Machine-learning estimates, not calculations

* Pm-3m TlCl(110) on P42/mnm MgF2(110): ML-predicted r2SCAN+rVV10 interfacial work of separation 0.49 J/m2
* P3121 IrGe4(10-11) on Fm-3m Au(110): ML-predicted r2SCAN+rVV10 interfacial work of separation 1.98 J/m2
* film of Sr(001) on ζ-Fe2N-structured Mo2C(111): ML-predicted r2SCAN+rVV10 (remark: this method has passed no lab check, and failed one on pairs that react) interfacial work of separation 1.92 J/m2
* TaN(10-11) (P-62m)/orthorhombic Zr3AlN(021) interface: ML-predicted r2SCAN+rVV10 interfacial work of separation 3.72 J/m2
* Fm-3m PbS(100) on F-43m CuI(100): ML-predicted r2SCAN+rVV10 interfacial work of separation 0.49 J/m2
* fcc Cu(111)/B2 TbMg(110) interface: ML-predicted r2SCAN+rVV10 interfacial work of separation 2.69 J/m2
* tetragonal Ti2N(111)/tetragonal CuAu(001) interface: ML-predicted r2SCAN+rVV10 interfacial work of separation 3.75 J/m2
* cubic LaB6(111)/fcc Pd(110) interface: ML-predicted r2SCAN+rVV10 interfacial work of separation 2.87 J/m2
* cubic CoAl(110)/β′-TaRu(110) interface: ML-predicted r2SCAN+rVV10 interfacial work of separation 4.59 J/m2
* film of Ir(111) on wurtzite-structured BeO(10−10): ML-predicted r2SCAN+rVV10 (remark: this method failed a lab check: a work of adhesion's change between two substrates) interfacial work of separation 0.79 J/m2
* TiSi2(001) (Cmcm)/tetragonal SrGa4(103) interface: ML-predicted r2SCAN+rVV10 interfacial work of separation 1.66 J/m2
* film of Ni(111) on In2O3(01−12) (corundum type): ML-predicted r2SCAN+rVV10 (remark: this method failed a lab check: a work of adhesion's change between two substrates) interfacial work of separation 2.13 J/m2